Rough figures, taken from calculations and perturbed at random

2H-MoS2 (P63/mmc), vacancy on the Mo site by approximate HSE06 => transition level above valence band (0/-1) -0.17 eV
polar orthorhombic HfO2, Mg on Hf's site next to Ti on Hf's site by approximate HSE06 => -2/-3 level relative to the VBM 4.42 eV
4H-SiC, nearest-neighbour configuration of a single C atom replacing Si and Sc at a site normally held by Si by approximate HSE06 => ε(0/-1) above the valence band maximum 0.93 eV
wurtzite AlN, single Hf atom replacing Al and one N atom in an interstitial position side by side by approximate HSE06 => location of ε(+1/0) above the valence band edge 1.9 eV
C (Fd-3m), one As atom in place of a host C atom paired with Be occupying one C site at nearest-neighbour distance by approximate HSE06 => position of the +1/0 level above the VBM 1.73 eV
β-Ga2O3, Ti on Ga's site next to a vacancy of Ga by approximate HSE06 => +1/0 thermodynamic level (from VBM) 0.49 eV
α-Al2O3, C on Al's site next to La on Al's site by approximate HSE06 (remark: C_Al–La_Al(-3) has rearranged away from the named sites) => (-2/-3) level measured from the valence band maximum 5.83 eV
bixbyite In2O3, Al on In's site next to C on O's site by approximate HSE06 (remark: Al_In–C_O(+6) may not be converged) => energy of the +6/+4 transition above the valence band top 1.54 eV
HfZrO4 (Pc), O interstitial, an ordered alloy by approximate HSE06 => 0/-2 thermodynamic level (from VBM) 2.53 eV
bixbyite Y2O3, Hf at a site normally held by Y directly beside Hf on the Y sublattice by approximate HSE06 => transition level above valence band (0/-1) 5.34 eV
m-ZrO2, complex of a Ge_Zr substitution and substitutional titanium on the zirconium sublattice by approximate HSE06 => location of ε(-2/-3) above the valence band edge 4.16 eV